Machine-learning estimates, not calculations

| Formula | Functional | Remark | Interface separation energy [J/m2] |
|---|---|---|---|
| P21/c Co2Al9(101) on Pnma MoGe2(001) | ML-predicted r2SCAN+rVV10 | - | 3.6 |
| SrUO₄(01-12) (R-3m)/AgScO₂(01-12) (R-3m) | ML-predicted r2SCAN+rVV10 | - | 0.9 |
| TaRu(101) (P4/mmm)/W₂C(111) (Pbcn) | ML-predicted r2SCAN+rVV10 | - | 4.5 |
| Au(110) (Fm-3m)/MoB₂(01-12) (R-3m) | ML-predicted r2SCAN+rVV10 | - | 2.8 |
| P4/nmm AcOBr(001) on Pnma Ca2Sn(100) | ML-predicted r2SCAN+rVV10 | - | 0.2 |
| ZrB₂(10-11) (P6/mmm)/AgInO₂(01-12) (R-3m) | ML-predicted r2SCAN+rVV10 | this method failed a lab check: work of separation | 2.5 |
| Pb(111) (Fm-3m)/ScPd₃(111) (Pm-3m) | ML-predicted r2SCAN+rVV10 | - | 2.1 |
| Ti₂O(0001) (P-3m1)/TiSi₂(021) (Cmcm) | ML-predicted r2SCAN+rVV10 | - | 4.1 |
| Ta₃B₂(100) (P4/mbm)/FeSn(10-10) (P6/mmm) | ML-predicted r2SCAN+rVV10 | - | 3 |
| R-3 MgTiO3(01-12) on Pnma Ca2SiO4(010) | ML-predicted r2SCAN+rVV10 | - | 1.4 |
| YH₂(111) (Fm-3m)/SiC₂N₄(111) (Pn-3m) | ML-predicted r2SCAN+rVV10 | this method failed a lab check: work of separation | 1.2 |
| P63/mmc Re(10-10) on Cmc21 Cs2S3(110) | ML-predicted r2SCAN+rVV10 | this method failed a lab check: work of separation | 1.2 |